Machine-learning estimates, not calculations

Compound  Theory  Remark  Work of separation W_sep [J/m^2]
Im-3m W(111) on P-3m1 CaMg2As2(0001)  ML-predicted r2SCAN+rVV10  this method failed a lab check: work of separation  2.9
Sn (100) coating on rutile-structured ZnF2 (100)  ML-predicted r2SCAN+rVV10  this method has passed no lab check, and failed one on pairs that react  0.3
FePd (101) [P4/mmm]/Hf (10-10) [P63/mmc] stack  ML-predicted r2SCAN+rVV10  -  4
FePt (001) [P4/mmm]/SrPd2 (110) [Fd-3m] stack  ML-predicted r2SCAN+rVV10  -  3.2